Estimates for ideal, clean interfaces

Within estimated r²SCAN+rVV10, Nb(110) on TiSi(001) (FeB structure) (remark: this method has passed no lab check, and failed one on pairs that react) is found to have a work of separation (WoS) of 3.69 J/m².
Cu(111) on BaWO4(101) (scheelite structure) was studied in estimated r²SCAN+rVV10 (remark: this method failed a lab check: a work of adhesion's change between two substrates), where its work of separation (WoS) equals 0.5 J/m².
Within estimated r²SCAN+rVV10, monoclinic Co2Al9(001)/trigonal HfS2(0001) (remark: this method failed a lab check: work of separation) is found to have a work of interfacial separation of 0.79 J/m².
Within estimated r²SCAN+rVV10, P63/mmc Ti2AlC(0001) on C2/c LiTa3O8(110) (remark: this method failed a lab check: work of separation) is found to have a work of interfacial separation of 2.49 J/m².